# Surrogate-model predictions (not first-principles results)

[ML-r2SCAN+rVV10] potassium tetraselenoantimonate (space group No. 36): Debye temperature of the mean phonon frequency = 228 K
[ML-r2SCAN+rVV10] SrB2Se4 (space group No. 81): Debye temperature of the mean phonon frequency = 503 K
[ML-r²SCAN] Zr3S2 (space group Aem2): Debye temperature of the mean phonon frequency = 414 K
[ML-r2SCAN+rVV10] Sc8Se3S9 (space group No. 162): Debye temperature of the mean phonon frequency = 408 K
[ML-r2SCAN+rVV10] AgMg2GaSe2S2 (space group No. 8): Debye temperature of the mean phonon frequency = 363 K
[ML-r2SCAN+rVV10] MgSb2O4 (space group No. 12): Debye temperature of the mean phonon frequency = 639 K
[ML-r²SCAN] Fe2Pd2C (space group No. 164): Debye temperature of the mean phonon frequency = 458 K
[ML-r2SCAN+rVV10] CaInCrS4 (space group No. 74): Debye temperature of the mean phonon frequency = 410 K
[ML-r2SCAN+U] Sr2Mo3O8 (space group No. 2): Debye temperature of the mean phonon frequency = 650 K
[ML-r2SCAN+rVV10] RbSmSe2 (space group No. 166): Debye temperature of the mean phonon frequency = 212 K
[ML-r²SCAN] Y10RhAl3 (space group No. 194): Debye temperature of the mean phonon frequency = 248 K
[ML-r²SCAN] Hf2N2O (space group No. 164): Debye temperature of the mean phonon frequency = 712 K